Estimated by a model fitted to DFT

film of YH2(110) on Pt(110) by estimated r2SCAN+rVV10 -> separation work 4.12 J m⁻²
Pbcn CaB2O4(001) on P63mc ZnS(10-10) [4H polytype] by estimated r2SCAN+rVV10 -> separation work 0.41 J m⁻²
film of AuZn(110) on CaMg2Sb2(0001) by estimated r2SCAN+rVV10 (remark: this method failed a lab check: work of separation) -> separation work 1.27 J m⁻²
film of Ni3S2(10-11) on BP(100) by estimated r2SCAN+rVV10 (remark: this method failed a lab check: work of separation) -> separation work 2.11 J m⁻²
film of TaC(100) on SiC(100) [F-43m] by estimated r2SCAN+rVV10 (remark: this method failed a lab check: work of separation) -> separation work 3.52 J m⁻²
film of NbSb2(001) on Sc4C3(110) by estimated r2SCAN+rVV10 (remark: this method failed a lab check: work of separation) -> separation work 2.49 J m⁻²
P63/mmc Hf(10-10) on I41/amd ZrSiO4(110) by estimated r2SCAN+rVV10 (remark: this method failed a lab check: work of separation) -> separation work 1.97 J m⁻²
film of 4H SiC(10-10) on Ba3Nb2O8(0001) by estimated r2SCAN+rVV10 -> separation work 1.08 J m⁻²
film of InPO4(001) on SnS(100) by estimated r2SCAN+rVV10 -> separation work 0.79 J m⁻²
film of Tb(10-11) on Cs2PbCl6(111) by estimated r2SCAN+rVV10 (remark: this method failed a lab check: work of separation) -> separation work 2.29 J m⁻²
film of SrSn2As2(0001) on Ge4As2Te7(0001) by estimated r2SCAN+rVV10 (remark: this method failed a lab check: work of separation) -> separation work 0.45 J m⁻²
P-6m2 WC(10-11) on Fm-3m AcH2(111) by estimated r2SCAN+rVV10 -> separation work 2.64 J m⁻²
film of Ti5Al2C3(0001) on ferroelectric orthorhombic ZrO2(110) by estimated r2SCAN+rVV10 (remark: this method failed a lab check: work of separation) -> separation work 2.76 J m⁻²
film of HfGe2(001) on La3TaO7(100) by estimated r2SCAN+rVV10 (remark: this method failed a lab check: work of separation) -> separation work 1.41 J m⁻²
C-terminated WC(0001)/Pb(001) interface by estimated r2SCAN+rVV10 (remark: this method has passed no lab check, and failed one on pairs that react) -> ideal work of separation (W_sep) 2.15 J m⁻²
film of Nb3B4(001) on KBrO3(11-20) by estimated r2SCAN+rVV10 (remark: this method failed a lab check: work of separation) -> separation work 5.56 J m⁻²
Pm-3m TlBr(110) on R-3m Sr2NBr(10-14) by estimated r2SCAN+rVV10 -> separation work 0.66 J m⁻²
Fm-3m Ni(100) on Pm-3m CsBr(100) by estimated r2SCAN+rVV10 (remark: this method failed a lab check: work of separation) -> separation work 0.58 J m⁻²
film of Mo3Te4(01-12) on Ti9Se2(010) by estimated r2SCAN+rVV10 -> separation work 1.17 J m⁻²
P6/mmm AlB2(10-12) on C2/m Ga2O3(100) by estimated r2SCAN+rVV10 (remark: this method failed a lab check: work of separation) -> separation work 1.14 J m⁻²
film of ScSe(100) on Ca2Ge(001) by estimated r2SCAN+rVV10 (remark: this method failed a lab check: work of separation) -> separation work 0.8 J m⁻²
film of PtCoO2(0001) on Au(110) by estimated r2SCAN+rVV10 -> separation work 3.57 J m⁻²
Fm-3m CaO(100) on I4/mcm Ba3SiO5(001) by estimated r2SCAN+rVV10 -> separation work 0.63 J m⁻²
film of LuN(100) on BaTiF6(10-10) by estimated r2SCAN+rVV10 -> separation work 0.77 J m⁻²
P6/mmm YGa2(0001) on P6222 TaGe2(0001) by estimated r2SCAN+rVV10 -> separation work 2.76 J m⁻²
film of HfSi(210) on MoGe2(101) by estimated r2SCAN+rVV10 -> separation work 2.85 J m⁻²
P6/mmm LaCu2(10-11) on I4/mcm Mo5Si3(101) by estimated r2SCAN+rVV10 -> separation work 2.84 J m⁻²
Al2SiO5(001)/Fe(110) interface by estimated r2SCAN+rVV10 (remark: this method failed a lab check: a work of adhesion's change between two substrates) -> ideal work of separation (W_sep) 1.02 J m⁻²
film of La10Si8O3(10-10) on YIr2(111) by estimated r2SCAN+rVV10 -> separation work 3.2 J m⁻²
film of LaMg3(110) on CaTiO3(100) by estimated r2SCAN+rVV10 (remark: this method failed a lab check: work of separation) -> separation work 1.84 J m⁻²
film of YCo5(10-10) on PtCoO2(11-20) by estimated r2SCAN+rVV10 -> separation work 3.2 J m⁻²
Fm-3m Cu(100) on I41/a CaZnF4(001) by estimated r2SCAN+rVV10 (remark: this method failed a lab check: work of separation) -> separation work 0.59 J m⁻²